{"compound": "zirconium (Zr)", "space_group": "P63/mmc, no. 194", "system": "As at infinite dilution", "method": "ML-DFT (r2SCAN)", "ΔH_sol (elemental solute reference) [eV]": -1.45}
{"compound": "body-centered tetragonal indium metal", "system": "Rh at infinite dilution", "method": "ML-DFT (r2SCAN)", "ΔH_sol (elemental solute reference) [eV]": -0.12}